LiAlP2O7 (P2_1/c, #14) by ML-r²SCAN -> electron density of states mass 0.5 m_e
NbSiSe (P4/nmm, #129) by ML-r2SCAN+rVV10 -> absorption of a small sphere in water (700 to 1350 nm) 6.8 μm²/μm³